## LuCo$_2$B$_2$ (I4/mmm)
ML-r2SCAN results
Drude plasma frequency: 4.7 eV

## Li2Ta6Co3N9 (I4/mmm)
ML-r2SCAN results
Drude plasma frequency: 3.2 eV

## Sc$_6$Te$_2$Br$_3$ (Pmmm)
ML-r2SCAN results
Drude plasma frequency: 1.9 eV

## La2MgHfN (P21/m)
ML-r2SCAN+rVV10 results
Drude plasma frequency: 2.6 eV

## Sc$_5$Pt$_2$Sn (I4/mcm)
ML-r2SCAN results
Drude plasma frequency: 1.9 eV

## Sc$_6$MgAg$_2$ (Immm)
ML-r2SCAN results
Drude plasma frequency: 1.5 eV

## La$_4$Te$_7$ (P$\bar{4}$2m)
ML-r2SCAN+rVV10 results
Drude plasma frequency: 3.7 eV

## Mg4Cu3Rh (P4/mmm)
ML-r2SCAN results
Drude plasma frequency: 6.3 eV

## CoRhZnGe (C2)
ML-r2SCAN results
Drude plasma frequency: 3.9 eV

## MgZr$_4$GaNi$_4$ (Pm)
ML-r2SCAN results
Drude plasma frequency: 2.5 eV

## CaLa$_3$C$_6$ (R3c)
ML-r2SCAN results
Drude plasma frequency: 2.2 eV

## Sc$_2$Ni$_2$Zn (C2/c)
ML-r2SCAN results
Drude plasma frequency: 3.1 eV

## Ba$_2$MgPt$_3$Sn$_4$ (P$\bar{4}$m2)
ML-r2SCAN results
Drude plasma frequency: 4.3 eV

## Ti$_2$FeCo (P4/mmm)
ML-r2SCAN results
Drude plasma frequency: 4.7 eV

## Ca9ZnGa13 (Pm-3m)
ML-r2SCAN results
Drude plasma frequency: 3.8 eV

## Ti$_4$NO$_5$ (C2/m)
ML-r2SCAN results
Drude plasma frequency: 2.7 eV

## TiMn$_5$Al$_{16}$Ni$_9$ (R$\bar{3}$m)
ML-r2SCAN results
Drude plasma frequency: 2.7 eV

## CuZnRuO$_4$ (Imma)
ML-r2SCAN results
Drude plasma frequency: 0.9 eV

## Ba$_4$CuAgSe$_2$ (Amm2)
ML-r2SCAN results
Drude plasma frequency: 1.5 eV

## ScAu$_2$Ti$_3$ (P$\bar{6}$2m)
ML-r2SCAN results
Drude plasma frequency: 2.1 eV

## La$_8$PtIn$_2$ (Immm)
ML-r2SCAN results
Drude plasma frequency: 2.4 eV

## TiMoGa6 (P4/mmm)
an ML model of the bands' velocities (r2SCAN, with PBEsol's spin-orbit correction) results
Drude plasma frequency calculated with r2SCAN: 2.3 eV

## Pb$_3$NiIn$_2$O$_9$ (P6$_3$/mmc)
ML-r2SCAN+U results
Drude plasma frequency: 1.0 eV

## Fe$_{20}$Ir$_9$Au$_6$ (P6/mmm)
ML-r2SCAN results
Drude plasma frequency: 3.4 eV